Estimates from a network trained on simulations for possibly hypothetical materials (not simulated directly).

Rb2Ba6Ra2Zn3As8 (Ibam) was studied in ML-r2SCAN meta-GGA, where its shear modulus equals 17.4 GPa.
PbS3 (P21/m) was studied in ML-r²SCAN+rVV10, where its shear modulus equals 12.2 GPa.
Within ML-r²SCAN+U+rVV10, In4O3F9 (P2_1/c, #14) is found to have a shear modulus of 35.8 GPa.
Within ML-r²SCAN+rVV10, MoTePa (Pnnm, #58) is found to have a shear modulus of 50 GPa.
Within ML-r2SCAN meta-GGA, Li2HgCl4 (P-42m, #111) is found to have a shear modulus of 5.9 GPa.
Within ML-r2SCAN meta-GGA, TiV5Ga2 (P-4m2) is found to have a shear modulus of 56 GPa.
Sc3Ru3GaB2 (P-62m, #189) was studied in ML-r2SCAN meta-GGA, where its shear modulus equals 98 GPa.
Within ML-r2SCAN meta-GGA, Si5SbC3O18 (R-3) is found to have a shear modulus of 25.9 GPa.
Within ML-r²SCAN+rVV10, In2SiTe4 (I-4, #82) is found to have a shear modulus of 11.6 GPa.
AlB3S16 (R-3m, #166) was studied in ML-r2SCAN meta-GGA, where its shear modulus equals 6.9 GPa.
Within ML-r2SCAN meta-GGA, K2MgGe4 (F-43m, #216) is found to have a shear modulus of 18.3 GPa.
WRuGa (Ima2, #46) was studied in ML-r2SCAN meta-GGA, where its shear modulus equals 111 GPa.
Within ML-r2SCAN meta-GGA, ScIn10Co5Be32 (F-43m, #216) is found to have a shear modulus of 110 GPa.
Within ML-r²SCAN+rVV10, Pt2Se3O11 (Imma, #74) is found to have a shear modulus of 21.4 GPa.
TaAgAu (P4/nmm) was studied in ML-r2SCAN meta-GGA, where its shear modulus equals 41.0 GPa.
Co3GeV2NbO11 (C2/c) was studied in ML-r²SCAN+U, where its shear modulus equals 72 GPa.
CaSc4Cu5 (P4/mmm, #123) was studied in ML-r2SCAN meta-GGA, where its shear modulus equals 39.5 GPa.
Y3AuIn3Ga2 (P-62m) was studied in ML-r2SCAN meta-GGA, where its shear modulus equals 38.5 GPa.
NdFeGe6Sb4As9 (I4mm, #107) was studied in ML-r2SCAN meta-GGA, where its shear modulus equals 44.1 GPa.
Within ML-r2SCAN meta-GGA, Y3ZrGa12 (P4/mmm, #123) is found to have a shear modulus of 41.4 GPa.
La3Hf4N8 (I4/mmm, #139) was studied in ML-r2SCAN meta-GGA, where its shear modulus equals 94 GPa.
Within ML-r²SCAN+U, Sr2TiMnO6 (I4/mmm, #139) is found to have a shear modulus of 123 GPa.
Sr(N3)I (P21/m) was studied in ML-r2SCAN meta-GGA, where its shear modulus equals 16.2 GPa.
La2CoNi (R3m) was studied in ML-r²SCAN+rVV10, where its shear modulus equals 9.5 GPa.